# Values estimated by a neural network for known or invented materials

## Hg₀.₃₇₅Zn₀.₆₂₅S₀.₉₃₇₅Se₀.₀₆₂₅/Ge₀.₀₃₁₂₅Si₀.₉₆₈₇₅ interface, pseudomorphic on Si₀.₄₆₈₇₅Ge₀.₅₃₁₂₅(110)
ML-HSE06 with spin–orbit coupling results
remark: this method failed a lab check
electron barrier from the first layer into the second: 0.29 eV

## InAs/Ga₀.₃₁₂₅Al₀.₆₈₇₅Sb interface, pseudomorphic on InAs₀.₆₂₅P₀.₃₇₅(001)
ML-HSE06 with spin–orbit coupling results
remark: this method failed a lab check
electron barrier from the first layer into the second: 1.27 eV